Estimates, from a fitted model

# ML-estimated band gap [electron volts]; ML-estimated melting point [K]; ML-estimated heat of formation [eV/atom]; ML-estimated Debye temperature [K]; ML-estimated volume per atom [Å³]
Cl<sub>3</sub>MnRb: 5.4 893 -1.9 216 26.5
CuDyB<sub>9.8</sub>O<sub>4.2</sub>: 2.3 1679 -1.3 660 9.44
YNi<sub>0.95</sub>Ge<sub>0.05</sub>Sb: 0.25 1711 -1.0 338 21.0
Co3La0.6B1.4O6: 2.8 1644 -2.1 484 10.58
LiCoS2: 0.9 1250 -0.9 387 15.66
Cs<sub>3</sub>TbAs<sub>0.5</sub>P<sub>1.5</sub>: 1.2 1058 -0.80 128 39.0
Pb<sub>0.9</sub>Sr<sub>0.1</sub>Se: 0.43 1317 -0.64 174 29.0
NaNb<sub>2</sub>O<sub>7</sub>Y: 3.8 1690 -3.1 470 12.75
Sb<sub>0.3</sub>Bi<sub>0.7</sub>SeI (No. 62): 1.3 780 -0.34 130 31.9
CoNd2S6Ti (P21/c): 0.35 1532 -1.7 333 19.54
Eu<sub>0.5</sub>La<sub>1.5</sub>O<sub>3</sub>: 3.8 2422 -3.7 344 16.81
BiCsP<sub>2</sub>S<sub>6</sub>: 2.3 918 -0.61 185 25.9
Co<sub>11</sub>KO<sub>16</sub>: 1.0 1607 -1.3 494 9.96
Ge0.57Ir0.43O2: 1.2 1429 -1.4 504 10.11
V<sub>2</sub>S<sub>4.9</sub>Se<sub>0.1</sub>: 0.73 1042 -0.8 313 18.82
Be<sub>3</sub>As<sub>1.57</sub>In<sub>0.43</sub>: 1.1 1477 -0.17 436 14.35
Cu<sub>0.92</sub>Ag<sub>0.08</sub>SiAsS (No. 160): 1.9 1224 -0.34 325 19.20
Zn<sub>0.08</sub>Pt<sub>3.92</sub>SeS<sub>3</sub>: 1.0 1456 -0.41 219 18.79
CuP15: 1.3 759 -0.06 364 20.8
Na2Se0.94As0.06: 1.9 1291 -1.2 278 26.0
Cs<sub>2</sub>HgSn<sub>3</sub>Se<sub>1.52</sub>S<sub>6.48</sub>: 2.4 936 -0.75 158 30.6
BrHf<sub>2</sub>LaO<sub>10</sub>P<sub>2</sub>: 5.8 1852 -3.2 386 15.00
BrN<sub>2</sub>O<sub>7</sub>SSm: 3.8 653 -1.3 234 15.92
Li<sub>2.76</sub>Ag<sub>0.24</sub>AlB<sub>8</sub>O<sub>15</sub> (No. 14): 5.2 1116 -2.7 647 9.47
Ba<sub>4</sub>Cr<sub>6</sub>O<sub>13</sub> (No. 38): 2.5 2150 -2.7 403 13.77
Al<sub>3</sub>S<sub>2</sub>Te<sub>2</sub>: 2.8 1248 -1.0 240 26.9
Ca<sub>2</sub>O<sub>6</sub>TeZn (No. 12): 4.3 1827 -2.4 467 11.79
Bi<sub>2</sub>O<sub>12</sub>P<sub>2</sub>PbV: 2.6 1146 -2.0 311 13.58
Sb<sub>1.94</sub>Cr<sub>0.06</sub>Te<sub>3</sub>: 0.26 851 -0.13 162 31.7
FeC<sub>6</sub>S<sub>7</sub>Br<sub>3</sub>H<sub>2</sub>: 2.3 484 0.06 174 21.0
AsBa<sub>2</sub>PS<sub>5</sub>: 2.6 1168 -1.3 222 26.7
CaN<sub>2</sub>W: 1.3 2402 -1.1 550 11.45